Estimated by a model fitted to DFT

- Pm-3n Cr3Si(111) on Fd-3m LaRu2(111): ML-predicted r²SCAN+rVV10 work of separation W_sep 3.57 J m⁻²